Estimates, from a fitted model

Columns: ML-estimated compression modulus [GPa]; ML-estimated formation enthalpy [eV/atom]; ML-estimated volume per atom [Å³]; ML-estimated θ_D [K]; ML-estimated thermal conductivity [W/mK]
Ba<sub>2</sub>AsRu: 36.7 -0.69 31.2 150 1.1
VBS<sub>4</sub>: 20.5 -0.66 20.1 260 4.8
As4BaCl10Fe: 16.6 -1.18 27.4 170 0.70
YCoPO: 125 -2.12 14.55 430 9
Ba<sub>3</sub>Ca<sub>2</sub>Ge<sub>2</sub>N<sub>6</sub> [C2/c]: 82 -0.84 17.71 320 2.0
Cd2HfO4: 157 -2.40 12.68 360 3.2
CeNi<sub>1.712</sub>As<sub>1.6</sub>O<sub>0.4</sub> [I4/mmm]: 103 -1.14 16.35 290 2.7
Ag<sub>2</sub>IrO<sub>3</sub> [C2/m]: 131 -0.53 13.08 220 3.4